ML-r²SCAN with HSE06 band edges predicts that a LaZn4/4H-SiC(0001) Schottky contact (remark: this method failed a lab check) has an electron Schottky barrier of 1.2 eV.